Output of a DFT surrogate for real and hypothetical materials (not simulated directly).

We ran an ML model of a dielectric-dependent hybrid+SOC on the NaTaO₃/YSc₀.₅In₀.₅O₃ interface, coherently strained to (001)-oriented SrHf₀.₂₅Ti₀.₇₅O₃ (remark: this method failed a lab check) and found that its hole barrier from the first layer into the second is -0.09 eV.